A fitted model's guesses for materials that may not exist

(101) MoYN₂ surface (space group #123) | ML-r²SCAN | surface energy 1.3 J/m2